A fitted model's guesses for real and hypothetical materials

Q: What does ML-HSE give for AlInCu2Se4 in I-42m?
A: The predicted band-gap energy (incl. SOC) is 1.11 eV.

Task: estimate the ML-HSE result for CuRb3Br5 in I23.
Answer: predicted band-gap energy (incl. SOC) 1.72 eV

Task: estimate the ML-r²SCAN result for CaPdC2O6 in P-1.
Answer: predicted band-gap energy (incl. SOC) 1.58 eV

Task: estimate the ML-HSEsol result for NaCuSnSiTe3 in P63mc.
Answer: predicted band-gap energy (incl. SOC) 0.90 eV

Q: What does ML-r²SCAN give for ScPt2In2 in P21/m?
A: The predicted band-gap energy (incl. SOC) is 0.00 eV.

Task: estimate the ML-r2SCAN+rVV10 result for HfBaAs2 in R3m.
Answer: predicted band-gap energy (incl. SOC) 0.00 eV

Q: What does ML-r²SCAN give for KMo2O5 in Immm?
A: The predicted band-gap energy (incl. SOC) is 0.02 eV.

Task: estimate the ML-r²SCAN result for Rh5Pd4Co3Hf6 in Pmm2.
Answer: predicted band-gap energy (incl. SOC) 0.00 eV